Properties predicted by machine learning for known or invented materials (not first-principles results)

We ran ML-DFT (r2SCAN) on crystalline Mo3ScN4 on amorphous Al2O3 (remark: a learned potential made the glass; this method failed a lab check) and found that its effective workfunction Φ_eff is 3.52 eV.

When the interface between Ga₃Re and a-ZrO₂ is calculated with ML-DFT (r2SCAN) (remark: a learned potential made the glass; this method failed a lab check), the effective workfunction Φ_eff is 3.91 eV.

We ran ML-DFT (r2SCAN) on the interface between crystalline Mo₃OsN₄ and a-SiO₂ (remark: a learned potential made the glass; this method failed a lab check) and found that its effective workfunction Φ_eff is 4.19 eV.

We ran ML-DFT (r2SCAN) on the interface between Au₃Mo and a-Al₂O₃ (remark: a learned potential made the glass; this method failed a lab check) and found that its effective workfunction Φ_eff is 4.75 eV.

When the interface between Zr₃In and a-HfO₂ is calculated with ML-DFT (r2SCAN) (remark: a learned potential made the glass; this method failed a lab check), the effective workfunction Φ_eff is 3.52 eV.

When the interface between crystalline Ru₃Al and a-Al₂O₃, with 7 O/nm² at the interface is calculated with ML-DFT (r2SCAN) (remark: a learned potential made the glass; this method failed a lab check), the effective workfunction Φ_eff is 5.30 eV.

When ZnSr on amorphous SiO2 is calculated with ML-DFT (r2SCAN) (remark: a learned potential made the glass; this method failed a lab check), the effective workfunction Φ_eff is 2.90 eV.

We ran ML-DFT (r2SCAN) on Sr3Au on amorphous ZrO2 (remark: a learned potential made the glass; this method failed a lab check) and found that its effective workfunction Φ_eff is 3.54 eV.

When the interface between OsZr and a-ZrO₂ is calculated with ML-DFT (r2SCAN) (remark: a learned potential made the glass; this method failed a lab check), the effective workfunction Φ_eff is 3.75 eV.

We ran ML-DFT (r2SCAN) on the interface between crystalline HfMoC₂ and a-HfSiO₄ (remark: a learned potential made the glass; this method failed a lab check) and found that its effective workfunction Φ_eff is 4.36 eV.

We ran ML-DFT (r2SCAN) on the interface between crystalline RhTa and a-HfSiO₄ (remark: a learned potential made the glass; this method failed a lab check) and found that its effective workfunction Φ_eff is 4.39 eV.

When the interface between TiZr and a-SiO₂ is calculated with ML-DFT (r2SCAN) (remark: a learned potential made the glass; this method failed a lab check), the effective workfunction Φ_eff is 3.69 eV.

When the interface between Re₃Ga and a-Al₂O₃ is calculated with ML-DFT (r2SCAN) (remark: a learned potential made the glass; this method failed a lab check), the effective workfunction Φ_eff is 4.23 eV.

When the interface between AlBa and a-Al₂O₃, with 4.5 O/nm² at the interface is calculated with ML-DFT (r2SCAN) (remark: a learned potential made the glass; this method failed a lab check), the effective workfunction Φ_eff is 3.14 eV.

We ran ML-DFT (r2SCAN) on the interface between ZrGa and a-ZrO₂ (remark: a learned potential made the glass; this method failed a lab check) and found that its effective workfunction Φ_eff is 3.80 eV.

When Ta3Bi on amorphous SiO2 is calculated with ML-DFT (r2SCAN) (remark: a learned potential made the glass; this method failed a lab check), the effective workfunction Φ_eff is 4.24 eV.

We ran ML-DFT (r2SCAN) on the interface between Cu and a-ZrO₂, with 4.5 O/nm² at the interface (remark: a learned potential made the glass; this method failed a lab check) and found that its effective workfunction Φ_eff is 5.11 eV.

We ran ML-DFT (r2SCAN) on the interface between Ta₃Lu and a-HfO₂, with 7 O/nm² at the interface (remark: a learned potential made the glass; this method failed a lab check) and found that its effective workfunction Φ_eff is 3.47 eV.

We ran ML-DFT (r2SCAN) on crystalline AuC on amorphous HfSiO4 with 7 O/nm² between them (remark: a learned potential made the glass; this method failed a lab check) and found that its effective workfunction Φ_eff is 5.44 eV.

When the interface between Ta₃Li and a-ZrO₂ is calculated with ML-DFT (r2SCAN) (remark: a learned potential made the glass; this method failed a lab check), the effective workfunction Φ_eff is 3.67 eV.

When the interface between Bi₃In and a-ZrO₂ is calculated with ML-DFT (r2SCAN) (remark: a learned potential made the glass; this method failed a lab check), the effective workfunction Φ_eff is 4.21 eV.

When the interface between largely disordered PtTi and a-HfSiO₄, with 7 O/nm² at the interface is calculated with ML-DFT (r2SCAN) (remark: a learned potential made the glass; this method failed a lab check), the effective workfunction Φ_eff is 4.73 eV.

We ran ML-DFT (r2SCAN) on the interface between largely disordered Os₃Ni and a-HfO₂ (remark: a learned potential made the glass; this method failed a lab check) and found that its effective workfunction Φ_eff is 4.56 eV.

We ran ML-DFT (r2SCAN) on YTi on amorphous HfSiO4 (remark: a learned potential made the glass; this method failed a lab check) and found that its effective workfunction Φ_eff is 3.69 eV.